{"formula": "americium aluminum silicide Am2AlSi2", "sg": "Immm", "case": "(110) facet", "xc": "ML-DFT-r2SCAN", "workfunction [eV]": 3.64}
{"formula": "MgSi/a-SiO2 gate stack", "xc": "ML-DFT-r2SCAN", "remark": "a learned potential made the glass", "work of separation W_sep without relaxation [J m⁻²]": 1.41}